formula	space group	system	functional	remark	result
Al2SiO4F2	No. 62	F-on-O antisite defect (F_O), defect formation energy minimized over growth conditions	ML-r2SCAN with HSE06 band edges	further charges may be stable	formation energy with the Fermi level at midgap 0.70 eV
PdSe2	No. 14	-	ML-r2SCAN+rVV10	-	bulk modulus B 44.1 GPa
CaAgZnF6	P42nm	-	ML-r2SCAN	-	static relative permittivity 8.2
CaV5O5F17	P-1	-	ML-r2SCAN+rVV10	-	hole effective mass 21.3 m0